Neural-network predictions for real and hypothetical materials (not calculations):

When P42/nmc ZrO2(101) covered by Fm-3m Al(111) is calculated with ML-r²SCAN+rVV10 (remark: this method failed a lab check), the work of separation is 1.1 J/m².
We ran ML-r²SCAN+rVV10 on P-3m1 MgBr2(0001) on Fd-3m Si(110), fit 2 (remark: this method failed a lab check) and found that its work of separation is 0.2 J/m².
When Pnna BiTaO4(010) covered by P63/mmc MoTe2(0001) is calculated with ML-r²SCAN+rVV10 (remark: this method failed a lab check), the work of separation is 0.3 J/m².
We ran ML-r²SCAN+rVV10 on Fm-3m Rh2P(111) on P-3m1 NiTe2(0001) (remark: this method failed a lab check) and found that its work of separation is 1.6 J/m².